# Machine-learning estimates for real and hypothetical materials

- Sn3Mo3B4 (Amm2): ML-r2SCAN rms Fermi velocity ⟨v_F²⟩^(1/2) 4.2 ×10⁵ m/s
- Zr2ZnB2 (Cmmm): ML-r2SCAN rms Fermi velocity ⟨v_F²⟩^(1/2) 5.4 ×10⁵ m/s
- ThCuZn₃ (P2₁/m, no. 11): ML-r2SCAN rms Fermi velocity ⟨v_F²⟩^(1/2) 4.6 ×10⁵ m/s
- Ta₄Al₃Ge₈B₂ (P3m1, no. 156): ML-r2SCAN rms Fermi velocity ⟨v_F²⟩^(1/2) 5.6 ×10⁵ m/s
- Ca5Mg5Sn4B4 (Immm): ML-r2SCAN rms Fermi velocity ⟨v_F²⟩^(1/2) 4.9 ×10⁵ m/s
- La₂HfIn₉ (P4/mmm, no. 123): ML-r2SCAN rms Fermi velocity ⟨v_F²⟩^(1/2) 7.0 ×10⁵ m/s
- W3MoTe2Au4S2 (P3m1): ML-r2SCAN+rVV10 rms Fermi velocity ⟨v_F²⟩^(1/2) 3.3 ×10⁵ m/s
- Al₃Ni₃Pd₄Au₁₂ (Cmmm, no. 65): ML-r2SCAN rms Fermi velocity ⟨v_F²⟩^(1/2) 5.1 ×10⁵ m/s
- LaSiRhZnP (Fdd2): ML-r2SCAN rms Fermi velocity ⟨v_F²⟩^(1/2) 4.4 ×10⁵ m/s
- LaNi₄Ge₆ (I4̄2m, no. 121): ML-r2SCAN rms Fermi velocity ⟨v_F²⟩^(1/2) 4.1 ×10⁵ m/s
- Ag₄Au₂Pb₃ (C2/m, no. 12): ML-r2SCAN rms Fermi velocity ⟨v_F²⟩^(1/2) 9 ×10⁵ m/s
- La₃Pt₄Zn₄ (Immm, no. 71): ML-r2SCAN rms Fermi velocity ⟨v_F²⟩^(1/2) 4.8 ×10⁵ m/s